README: all listed values are machine-learned estimates of what the stated method would give and should not be cited as calculations or measurements. Some random noise has been added.

For the relaxed work of adhesion of a film of Cr(110) on baddeleyite-type HfO2(111) with 8.2 atoms/nm² of Mg at the interface (remark: not checked against measurements), ML-r2SCAN yields 1.35 J/m².
Applied to the Cu(001)/rutile-type MgF2(110) boundary decorated with Ti at a dose of 2.5e14 cm^-2 (remark: not checked against measurements), ML-r2SCAN gives the work of separation (relaxed separated slabs minus the joined interface, per unit area, with the impurity on its preferred side) as 0.5 J/m2.
According to ML-r2SCAN+rVV10, the relaxed work of separation (impurity left on the energetically preferred surface) for Pd(111) bonded to delafossite-type PtCoO2(11-20) with 1.3e15 atoms/cm² of Zr in between (remark: this method has passed no lab check, and failed one on pairs that react) equals about 4.97 J/m2.
ML-r2SCAN+rVV10 predicts the work of separation (relaxed, with the impurity staying on whichever surface gives the lower energy) for the Au(001)/β-gallia-type Ga2O3(010) interface with B at a coverage of 1.00 ML (remark: this method failed a lab check: a work of adhesion's change between two substrates) to be 2.2 J/m².
Density functional theory with ML-r2SCAN puts the interfacial work of separation (both surfaces relaxed, impurity retained by the one that binds it more strongly) for YVO4(100) (zircon structure) coated with CuPd(110), with S at 3/4 monolayer coverage at the boundary (remark: not checked against measurements) at 0.19 J/m2.
With exchange and correlation described by ML-r2SCAN+rVV10, the work of separation (relaxed separated slabs minus the joined interface, per unit area, with the impurity on its preferred side) for Mg(0001) in contact with YOF(0001) (rhombohedral oxyfluoride structure) across an interface containing 5.8e14 Mg atoms per square centimetre (remark: this method failed a lab check: a work of adhesion's change between two substrates) is 0.6 J/m2.
Going by ML-r2SCAN, the work of adhesion (energy per area to part the interface into relaxed surfaces, leaving the impurity where the energy is lower) for a film of Ta(110) on TiO2-ended SrTiO3(001) (cubic perovskite structure) with a sheet density of 1.3e15 N atoms per cm² at the interface (remark: not checked against measurements) should be about 0.9 J/m².
Going by ML-r2SCAN, the interfacial work of separation (both surfaces relaxed, impurity retained by the one that binds it more strongly) for a layer of TiN(001) on a substrate of polar orthorhombic hafnia-type ZrO2(210) with Cr at an areal density of 7.8 nm^-2 sandwiched between them (remark: not checked against measurements) should be 1.6 J/m².
For the work of separation of an overlayer of Cu(111) on MoSi-ended Mo3Si(001) (A15 structure) with an amount of H equivalent to 0.41 ML at the buried interface (remark: not checked against measurements), ML-r2SCAN yields about 2.0 J/m2.
When Ag(001) in contact with rhombohedral MoB2-type MoB2(10-14) across an interface containing 1.0e15 atoms/cm² of Al (remark: not checked against measurements) is treated with ML-r2SCAN, the impurity-modified work of separation is 1.9 J/m2.
